Machine-learning estimates, not calculations

CaI2 (0001)/SrAu2O4 (110) junction by ML-estimated r²SCAN+rVV10 → interfacial work of separation 0.5 J m-2
InN (0001)A/Bi2O3 (010) junction by ML-estimated r²SCAN+rVV10 → interfacial work of separation 0.8 J m-2